# ML estimates for possibly hypothetical materials (not simulated directly)

Calculations on monoclinic Mo2Nd3LaO12 [Cm] with ML-r2SCAN meta-GGA yield a low-frequency dielectric constant of 16.8.
With ML-r2SCAN+rVV10, we obtain for orthorhombic In4Sr2Ra4Se13 (110) [Imm2] an E_vac − E_VBM of 5.07 eV.
Calculations on orthorhombic lithium cobalt arsenate (LiCoAsO4) [Pnma] with ML-HSE06 hybrid DFT yield a predicted E_gap of 4.04 eV.
Calculations on K3AgSn3Se8 [P4/nbm] with ML-HSE06 hybrid DFT yield a predicted E_gap of 2.08 eV.
With ML-r2SCAN meta-GGA, we obtain for orthorhombic Zn2Au5Cd [Pbam] a B_0 of 130 GPa.
Calculations on TaPtAg [Imm2] with ML-r2SCAN meta-GGA yield a plasma energy of 5.41 eV.
Calculations on P-4m2 AlInAs2(112) [zincblende (110)] on Pm-3m SrZrO3(110) with ML-r2SCAN+rVV10 (remark: this method failed a lab check) yield an ideal work of separation of 1.65 J/m^2.
Calculations on amorphous Zn42Sn33Zr25 oxide with ML-r2SCAN with HSE06's shift (remark: a learned potential made the glass; this method failed a lab check) yield a predicted optical band gap E_g from the Tauc plot of 3.24 eV.